* Sn0.54Zr0.27Zn0.19O1.81 glass: ML-r2SCAN+rVV10 (remark: a learned potential made the glass) E_form -2.26 eV per atom
* In0.125Al0.875As/GaAs0.625P0.375 on GaAs(001): ML-HSE06 with spin–orbit coupling (remark: this method failed a lab check) valence band discontinuity ΔEv (positive if higher in In0.125Al0.875As) -0.33 eV
* Ga1 Mg1 Rh2 (10-10) (#194): ML-r2SCAN meta-GGA workfunction 4.14 eV
* amorphous W60Sn40 oxide: ML-r2SCAN+rVV10 (remark: a learned potential made the glass) elastic modulus 55 GPa
* 1L WSSe (S side down)/Nb2CS2: ML-r2SCAN+rVV10 unrelaxed separation energy per unit area 0.34 J m⁻²
* Na25S42Se33 glass: ML-r2SCAN with HSE06's shift (remark: a learned potential made the glass; this method failed a lab check) estimated Eg (Tauc) 1.90 eV
* Ge2 Zr1 (#180), migration of the Ge vacancy, path: the easiest: ML-r2SCAN on a learned potential's paths migration energy ΔEm 0.27 eV
* Re(0001) bonded to β-silicon nitride-type Si3N4(10−10): ML-r2SCAN+rVV10 with HSE06 band edges ΦBn 3.51 eV
* Cr1 Cu2 Ga3 Te7 (#35): ML-r2SCAN+rVV10 free-carrier plasma frequency 1.15 eV
* V5PtC2 (Immm): ML-HSE06 hybrid DFT estimated electronic band gap 0.00 eV
* Mg28Sn18Te54 glass: ML-r2SCAN+rVV10 (remark: a learned potential made the glass) E_form -0.52 eV per atom
* Fe5 K7 S10 (112) (#15): an ML model of the study of adsorption in HSE06+D4 (starting from r2SCAN's structures) ΔE_ads(CO) at the HSE06-D4 level -0.56 eV
* Ac3 Al1 O6 (010) (#14): ML-r2SCAN+rVV10 ionization energy 4.85 eV
* two-layer Ni2AsTe2: ML-r2SCAN+rVV10 (remark: this method failed a lab check) interlayer separation energy 0.379 J m⁻²
* Ge2 In2 La1 (01-11) (#164): an ML model of the study of adsorption in HSE06+D4 (starting from r2SCAN's structures) ΔE_ads(OH) at the HSE06-D4 level -0.93 eV
* CaO (Fm-3m), O migration by the vacancy mechanism, charge: -2, path: the easiest: ML-r2SCAN on a learned potential's paths migration energy ΔEm 2.02 eV
* F9 Ni2 Sc1 (#99): ML-r2SCAN meta-GGA shear modulus G 41.1 GPa
* RbPbF3 (Amm2), (001) surface: ML-r2SCAN+rVV10 ionization energy 5.59 eV
* amorphous Hf44Al39W14Mo3 oxide: ML-r2SCAN with HSE06's shift (remark: a learned potential made the glass; this method failed a lab check) estimated Eg (Tauc) 4.15 eV
* F in the Al matrix (T = 900 K): ML-r2SCAN meta-GGA free energy change per solute atom on segregation from the bulk to grain boundaries -0.72 eV
* AlNb3O9 (C2/c): ML-r2SCAN meta-GGA average LTC at 300 K excluding isotope scattering, from r2SCAN Boltzmann transport calculations 2.03 W m⁻¹ K⁻¹
* Mg1 Ru2 Zr1 (#194): ML-r2SCAN meta-GGA free-carrier plasma frequency 3.90 eV
* Al3 Cu1 S4 Te1 (#1): ML-r2SCAN meta-GGA shear modulus G 28.8 GPa
* Cs1 Dy1 S2 (#194), neutral Cs vacancy defect (v_Cs), Cs-rich: ML-r2SCAN+rVV10 E_f 3.71 eV
* In2 Sc2 V13 W3 (#47): ML-r2SCAN+rVV10 formation energy from the elements 0.02 eV per atom
* non-crystalline La58Sc42: ML-r2SCAN meta-GGA (remark: a learned potential made the glass) dens. 5.25 g/cm3
* CaHf0.75Sn0.25O3–BaSnO3 heterointerface, pseudomorphic on BiScO3(001): an ML model of a dielectric-dependent hybrid with spin–orbit coupling (remark: this method failed a lab check) valence band discontinuity ΔEv (positive if higher in CaHf0.75Sn0.25O3) 0.15 eV
* Sc12SiPdRh4 (Cm): ML-r2SCAN meta-GGA estimated electronic band gap 0.00 eV
* film of Nb on BeTe(110): ML-r2SCAN meta-GGA interface energy 0.65 J m⁻²
* Be3 Cd6 S2 Te12 Zn3 (#2): ML-G0W0 with spin-orbit coupling estimated electronic band gap 1.57 eV
* B16 Fe1 Ta10 Zr3 (001) (#111): ML-r2SCAN meta-GGA surface energy per unit area 3.22 J m⁻²
* SrGeO3/LaAlO3 on La0.5Y0.5ScO3(001): an ML model of a dielectric-dependent hybrid with spin–orbit coupling (remark: this method failed a lab check) conduction band discontinuity ΔEc (positive if higher in LaAlO3) 3.10 eV